Rough figures, taken from calculations and perturbed at random

h-BN (P63/mmc, No. 194), H-H pair (H_i–H_i) / approximate HSE06 / binding energy of the complex (energy released on pairing) for (H_i-H_i)^{×} from H_i′ + H_i^{•} 2.7 eV